Predictions of a model fitted to DFT for possibly hypothetical materials:

Task: estimate the ML model of the bands' velocities (r2SCAN, with PBEsol's spin-orbit correction) result for PaPt [Cmmm].
Answer: plasma energy in r2SCAN 4.8 eV

Task: estimate the ML-r²SCAN result for B<sub>2</sub>Fe<sub>4</sub>MnPt [I4/mcm].
Answer: plasma frequency 3.5 eV

Task: estimate the ML-r²SCAN result for Ge<sub>4</sub>Y<sub>3</sub>Zn<sub>2</sub> [C2/m].
Answer: plasma frequency 3.2 eV

Task: estimate the ML-r²SCAN result for Mn4Ni2P3 [Amm2].
Answer: plasma frequency 1.9 eV

Q: What does ML-r²SCAN give for Na<sub>3</sub>Sn<sub>2</sub> [R-3m]?
A: The plasma frequency is 3.2 eV.

Q: What does ML-r²SCAN give for ZrNbAs [Pnma]?
A: The plasma frequency is 3.2 eV.

Q: What does ML-r2SCAN, from the Fermi surface give for Cu<sub>3</sub>PtRh [C2/m]?
A: The mean plasma frequency is 4.2 eV.

Q: What does ML-r2SCAN+U give for Ba<sub>2</sub>FeO<sub>6</sub>Sn [Fm-3m]?
A: The plasma frequency is 2.1 eV.

Q: What does ML-r²SCAN give for Ge<sub>2</sub>InU<sub>2</sub> [P-6m2]?
A: The plasma frequency is 1.9 eV.

Q: What does ML-r²SCAN give for ZrAg3 [Pmmn]?
A: The plasma frequency is 3.7 eV.

Task: estimate the ML-r²SCAN result for AlReSiW [P4/nmm].
Answer: plasma frequency 3.2 eV

Task: estimate the ML-r²SCAN result for AgSi<sub>2</sub>Sr<sub>3</sub> [Pnma].
Answer: plasma frequency 1.7 eV

Task: estimate the ML-r²SCAN result for Ca<sub>4</sub>Ni<sub>4</sub>Si<sub>3</sub> [Cmcm].
Answer: plasma frequency 2.8 eV

Q: What does ML-r²SCAN give for BiNi<sub>5</sub>Zr [F-43m]?
A: The plasma frequency is 2.7 eV.

Task: estimate the ML-r²SCAN result for Ga<sub>2</sub>Ge<sub>3</sub>Mg [P4/mmm].
Answer: plasma frequency 8.7 eV

Q: What does ML-r²SCAN give for BaAgAu3 [Cmcm]?
A: The plasma frequency is 3.7 eV.

Q: What does ML-r²SCAN give for Mg2Ni2Ge3 [C2/m]?
A: The plasma frequency is 5.0 eV.

Q: What does ML-r²SCAN give for Au<sub>4</sub>SnZn [P2/m]?
A: The plasma frequency is 7.0 eV.

Q: What does ML-r²SCAN give for Al<sub>3</sub>Mn<sub>7</sub>Pd<sub>19</sub>Ti [C2/m]?
A: The plasma frequency is 2.9 eV.

Q: What does ML-r²SCAN give for La3Mn2CoSn9 [I4mm]?
A: The plasma frequency is 2.4 eV.

Task: estimate the ML-r²SCAN result for Co<sub>10</sub>Si<sub>10</sub>TiZr<sub>4</sub> [Pm].
Answer: plasma frequency 2.0 eV

Task: estimate the ML-r2SCAN, from the Fermi surface result for Al<sub>2</sub>Fe<sub>2</sub>LiN<sub>5</sub> [R-3m].
Answer: mean plasma frequency 2.3 eV

Q: What does ML-r²SCAN give for Pb<sub>3</sub>Sn [P6<sub>3</sub>/mmc]?
A: The plasma energy in r2SCAN is 7.4 eV.

Task: estimate the ML-r²SCAN result for NiSnY [Cmcm].
Answer: plasma frequency 3.8 eV